# Neural-network predictions for materials that may not exist

Mo3K7O13 (P1)
functional: ML-r2SCAN+U
energy of formation: -2.10 eV per atom

interface of In0.6875Al0.1875Ga0.125As with Zn0.3125Cd0.625Mg0.0625S0.6875Se0.3125 (substrate: In0.25Ga0.75As(001))
functional: ML-HSE06+SOC
remark: this method failed a lab check
electron barrier from the first layer into the second: 0.04 eV

AuNb4Hf2NaO11 (Fdd2)
functional: ML-DFT-HSE06
predicted band gap: 1.35 eV

RhIrGe4 (C2/c)
functional: ML-DFT-PBEsol
bulk modulus: 137 GPa

(011)-oriented WTiOC surface (Cmcm)
functional: ML-DFT-r2SCAN
surface energy: 1.91 J/m²

Ag21Sn2BiPd3S4 (R-3m), (0001) surface
functional: ML-r2SCAN+rVV10
work function: 4.88 eV

In55Si12Se33 glass (at.%)
functional: ML-DFT-r2SCAN
remark: a learned potential made the glass
static dielectric constant: 26.0

(Al2O3)0.29(SiO2)0.452(SrO)0.258 glass
functional: ML-r2SCAN with HSE06's shift
remark: a learned potential made the glass; this method failed a lab check
predicted Tauc gap: 6.09 eV

Fm-3m LaH2(111) on Pnnm In4Se3(010)
functional: ML-r2SCAN+rVV10 with HSE06 band edges
remark: this method failed a lab check
electron barrier: -0.18 eV

(10-10)-oriented Sb2Si3O9 surface (P6_3/m), from the bulk band edges
functional: ML-DFT-HSE06
ionization potential: 7.37 eV

Pt3PbSn5 (C2/c), (11-1) surface
functional: an ML model of the study of adsorption in HSE06+D4 (starting from r2SCAN's structures)
adsorption energy of S by HSE06+D4: -0.33 eV

Zn2AuInS4 (I-42m)
functional: ML-DFT-r2SCAN
energy of formation: -0.68 eV per atom

GdPoBr (C2/c)
functional: ML-DFT-r2SCAN
energy of formation: -1.67 eV per atom

BaBSe3 (P21/c)
functional: ML-DD-RSH-CAM with spin-orbit coupling
predicted band gap: 2.90 eV

Zn2MgSr2 (P4/mbm), Mg/Zn site exchange, charge: 0
functional: ML-DFT-r2SCAN
energy to exchange two nearby atoms: 0.15 eV

2L-TaTi2Se2
functional: ML-r2SCAN+rVV10
remark: this method failed a lab check
work of separation: 0.438 J/m²